Estimated by a model fitted to DFT

ML-HSE06 gives a Si vacancy beside Ag replacing a Si atom in diamond cubic Si (Fd-3m) (remark: shallow levels aren't counted) a (+1/0) level measured from the valence band maximum of 0.14 eV.

surrogate HSE06 gives N on O's site next to Si on In's site in InGaZnO4 (P2/m) (an ordered alloy) (remark: shallow levels aren't counted) a ε(+1/0) − E_V of 1.63 eV.

ML-HSE06 predicts that the 1NN complex of Nb on the Al sublattice with the Sc-on-Al substitution in wurtzite AlN (remark: shallow levels aren't counted) has a thermodynamic charge transition level (-1/-2) from the valence band of 5.51 eV.

surrogate HSE06 predicts that a complex of one S atom in place of a host O atom and the Si monovacancy at nearest-neighbour separation in orthorhombic Si2N2O (remark: shallow levels aren't counted) has a transition level above valence band (-2/-4) of 5.16 eV.

estimated HSE06 predicts that a complex of substitutional Re on the Ga sublattice and a Cr atom at an interstitial site in ZB GaAs (remark: shallow levels aren't counted) has a transition level above valence band (+2/+1) of 0.31 eV.

ML-estimated HSE06 predicts that a single In vacancy paired with an interstitial Fe atom at nearest-neighbour distance in bixbyite In2O3 (Ia-3) (remark: shallow levels aren't counted) has a transition level above valence band (+1/-1) of 1.69 eV.

ML-predicted HSE06 predicts that the nearest-neighbour pair of one Ta atom in place of a host B atom and C at a site normally held by B in cubic BN (remark: shallow levels aren't counted) has a +3/+2 level, VBM-referenced of 2.41 eV.

estimated HSE06 gives Be in place of one Al atom next to an O atom at an interstitial site in α-Al2O3 (R-3c) (remark: shallow levels aren't counted) a transition level above valence band (0/-1) of 2.12 eV.